Al0.6875Ga0.3125As/Si0.59375Ge0.40625 on GaAs(001)
functional: ML-HSE06 + spin-orbit coupling
remark: this method failed a lab check
conduction-band offset (Si0.59375Ge0.40625 minus Al0.6875Ga0.3125As): -0.47 eV

GaAs/Zn0.0625Cd0.5Mg0.4375S0.625Se0.375 on Zn0.0625Cd0.9375S(001)
functional: ML-HSE06 + spin-orbit coupling
remark: this method failed a lab check
conduction-band offset (Zn0.0625Cd0.5Mg0.4375S0.625Se0.375 minus GaAs): 0.12 eV